Estimated by a model fitted to DFT

hexagonal La2O3 (space group P-3m1), Zn_La substitution beside Y replacing a La atom; estimated HSE06 (remark: shallow levels aren't counted); transition level for 0/-1 relative to the VBM: 0.88 eV
3C-SiC (space group F-43m), first-neighbour pair formed by B on the C sublattice and one Cl atom in an interstitial position; ML-predicted HSE06; complex binding energy, B_C(-1) + Cl_i(+1) → B_C–Cl_i(0): 1.59 eV